Cr (110)/CaCd2Sb2 (0001) interface / ML-r2SCAN+rVV10 with HSE06 band edges (remark: this method failed a lab check) / electron barrier 0.19 eV
Sr3GaB3O9 (P3m1, No. 156) / ML-DFT-r2SCAN / bulk modulus 107 GPa